ML-r2SCAN predicts that HfTiZn6 in P4/mmm has a cohesion energy of 2.69 eV/atom. ML-r²SCAN+rVV10 gives RuGa15Bi8P8 in C2 a cohesion energy of 3.30 eV/atom. ML-r2SCAN gives SrPt2Cu in R3m a cohesion energy of 4.85 eV/atom. ML-r2SCAN predicts that YGe3 in Cmcm has a cohesion energy of 4.42 eV/atom. ML-r2SCAN gives Zr3RuB4 in Pmmm a cohesion energy of 6.91 eV/atom. ML-r²SCAN+rVV10 predicts that LaAuAg in F-43m has a cohesion energy of 4.19 eV/atom. ML-r2SCAN predicts that CePd2Al8 in C2/m has a cohesion energy of 4.28 eV/atom. ML-r2SCAN gives SrRh3GaB in Cmcm a cohesion energy of 5.11 eV/atom. ML-r²SCAN+rVV10 predicts that Ti8GeTe3S3 in R-3m has a cohesion energy of 5.12 eV/atom. ML-r2SCAN gives Ni4GaC2P in P-6m2 a cohesion energy of 4.99 eV/atom. ML-r2SCAN predicts that RbCdGaP2 in P2/m has a cohesion energy of 2.76 eV/atom. ML-r2SCAN predicts that LaAgAl2Si in I4mm has a cohesion energy of 4.23 eV/atom. ML-r2SCAN predicts that CaZrNi4S4O5 in P-43m has a cohesion energy of 4.96 eV/atom. ML-r²SCAN+rVV10 gives K2NaLuP2 in Ibam a cohesion energy of 3.31 eV/atom. ML-r²SCAN+rVV10 gives KTiAg3Te2Se2 in I4/mcm a cohesion energy of 3.50 eV/atom. ML-r2SCAN predicts that SrAlAs in Cmcm has a cohesion energy of 3.72 eV/atom.